Rough figures, taken from calculations and perturbed at random.

Result for P in Al at 800 K, approximate DFT-r2SCAN level, E_seg,min: about -0.93 eV.
Going by approximate DFT-r2SCAN, the work of separation with slabs frozen at the interface geometry for largely disordered Ni3Pb on an a-ZrO2 substrate, with 7 O/nm² at the interface (remark: a learned potential made the glass) should be 2.79 J m⁻².
This section concerns Sn migration by the vacancy mechanism in GaSb (F-43m, zinc-blende, on Ga's site, paired with a vacancy of Ga, charge -2), whose highest saddle-point energy for solute jumps in approximate DFT-r2SCAN is 1.5 eV.
System: an a-TaO1.52N0.65/monolayer WS2 stack (remark: a learned potential made the glass; this method failed its lab check); functional: approximate r2SCAN with hybrid band edges; valence band offset (barrier for holes): about 1.0 eV.
In approximate HSE06 + spin-orbit coupling, the change in electron Schottky barrier height associated with Al for Ge in the film (site 1, with 5 Ti and 1 Ge as neighbours) at a contact of amorphous Ti0.50(Si,Ge)0.50 on Si0.5Ge0.5, sample 13 is about -0.1 eV.
Within the approximate dielectric-dependent hybrid + spin-orbit coupling approximation, the ΔEv (K0.5Ag0.5Nb0.75Sb0.25O3 relative to PbTiO3) for the K0.5Ag0.5Nb0.75Sb0.25O3–PbTiO3 heterointerface on a (001) SrTiO3 substrate takes the value about -0.74 eV.
In the case of N on O's site next to Y on La's site in hexagonal La2O3 (P-3m1), the E_bind (neutral defects, positive if bound) from approximate DFT-HSE06 is about 0.09 eV.
For reference, the approximate DFT-HSE06 ΔE_seg (In0.5Al0.5P bulk → interface) for Sb_P at the In0.5Al0.5P/In0.5Ga0.5P(001) interface (impurity sheet density 1.55×10¹⁴ cm⁻²) is -0.2 eV.
With approximate DFT-HSE06, the migration barrier along [0 0 1] for As migration by the interstitial mechanism in Si2N2O (Cmc21, orthorhombic, charge -1) is 0.54 eV.
Using approximate DFT-r2SCAN, we find that the metastable trap level Et − Ev (3−/4−) for F on O's site next to Ta on Hf's site in HfZrO4 (Pc, an ordered alloy) is about 4.4 eV.
Next is a defect pair of an O monovacancy and an Al monovacancy (VO–VAl) in rhombohedral AlLaO3, where approximate DFT-r2SCAN puts the relative energy of the most stable configuration found at 4.34 Å separation (q = -1, closest pair set to zero) at about 1.00 eV.
The approximate DFT-r2SCAN prediction for the ΔG_seg (bulk → GB) of gold in hexagonal close-packed cobalt at 650 K is about -0.38 eV.
Property: migration barrier along [0 1 0]; system: Na_i migration in θ-Al2O3 (q = +1); approximate DFT-HSE06 value: about 0.38 eV.
Our approximate DFT-HSE06 estimate of the trap level Et − Ev (5+/3+) for a defect pair of H in an interstitial position and a C dopant on an O site (H_i–C_O) in orthorhombic hafnium oxide (HfO2) (Pca21) (remark: C_O–H_i(+5) may not be converged) is 2.20 eV.
